Surrogate-model predictions

crystal & method & W_sep [J/m^2] \\
\hline
Pbcn W2C(010) on R-3m Y2C(0001) & surrogate r2SCAN+rVV10 & 3.4 \\
P63/mmc Zr2InN(0001) on Fm-3m Rh(111) & surrogate r2SCAN+rVV10 & 5.9 \\